Rough figures, taken from calculations and perturbed at random

AlAs [F-43m], interstitial H diffusion, zinc-blende, charge -1
functional: approximate r2SCAN
migration energy (in all three dimensions): 1.78 eV